Compound & Symmetry & Case & Theory & Remark & Result \\
\hline
La₇BiAuTa₇O₃₂(-111) & P1 & - & ML-r2SCAN & - & surface energy 1.02 J/m² \\
CaNdGaO₄ & Aem2 & - & ML-GW (G₀W₀@r2SCAN) & 4f levels left out & predicted band gap 5.81 eV \\
AgAl₂AsSe₂ & I-4m2 & Se on the As site (SeAs) & ML-r2SCAN with HSE06 band edges & further charges may be stable & transition level above valence band (+1/0) 1.91 eV \\
MgAs₂N₄ & R-3 & neutral As vacancy (VAs), under arsenic-rich conditions & ML-r2SCAN & - & formation energy 5.50 eV \\